Estimated by a model fitted to DFT

* film of orthorhombic TiGe2(111) on β-Co(100): ML-r2SCAN+rVV10 work of separation 3.48 J/m²
* film of face-centered cubic Pb(100) on hexagonal Mo2GaC(0001): ML-r2SCAN+rVV10 work of separation 2.75 J/m²
* P4/mmm K2PdCl4(201) on P-31m PbSb2O6(10-11): ML-r2SCAN+rVV10 work of separation 0.41 J/m²
* film of fcc Cu(110) on CsCl-type TbMg(111): ML-r2SCAN+rVV10 work of separation 2.74 J/m²